Estimated by a model fitted to DFT

* wurtzite GaN [P63mc], single Fe atom replacing Ga with Ni at an interstitial site as its nearest neighbour: ML-HSE06 (remark: shallow levels aren't counted) thermodynamic charge transition level (0/-1) from the valence band 2.63 eV
* 4H-silicon carbide [P6<sub>3</sub>mc], complex of carbon-site titanium and silicon-site vanadium: estimated HSE (remark: shallow levels aren't counted) (−/0) acceptor level above the valence band 2.21 eV